Al12Te13Pd5Au [P-6m2] by ML-r²SCAN+rVV10 -> bare plasma frequency ω_pl 2.07 eV
As(0001)–ML Sb2Te3 interface by ML-r²SCAN+rVV10 -> W_ad (unrelaxed) 0.29 J/m2
orthorhombic Li2CoSiO4 [Fdd2, no. 43], temperature: 300 by ML-r2SCAN meta-GGA -> isotope-pure κ_ph at T = 300 K, averaged over directions (BTE, r2SCAN) 10.0 W/m-K
monoclinic Tl3P11 [Cm, no. 8], substitutional selenium on the phosphorus site (Se_P), in the growth that favours it most by ML-r²SCAN with HSE06 band edges (remark: further charges may be stable) -> formation energy (E_F = E_g/2) 1.07 eV